Surrogate-model predictions

ML-predicted r²SCAN+rVV10 gives TaTe2 (20-1) [C2/m] with a CoAl (110) [Pm-3m] overlayer a work of separation of 1.12 J/m².
ML-predicted r²SCAN+rVV10 gives AuI (001) [P4_2/ncm] with a SrTiO3 (110) [Pm-3m] overlayer a work of separation of 0.23 J/m².